Estimated by a model fitted to DFT

cubic CeO2(111) grown on orthorhombic Ag3AsS4(010) | ML-estimated r2SCAN+rVV10 | ideal work of separation (W_sep) 0.57 J/m2